- InTa3N6 (space group R3): ML-r2SCAN meta-GGA εs 76
- SnGaCuS4 (space group I-4, No. 82): ML-r2SCAN meta-GGA εs 10